Learned estimates of DFT results for materials that may not exist:

| Compound | Space group | System | Theory | Remark | Result |
|---|---|---|---|---|---|
| Zr | P6/mmm, No. 191 | Ga at infinite dilution | ML-r²SCAN | - | enthalpy of solution from the pure element -0.85 eV |
| amorphous Sb42Si20Te13Ge25 | - | - | ML-r²SCAN with HSE06's shift | a learned potential made the glass; this method failed a lab check | estimated Tauc optical gap 0.29 eV |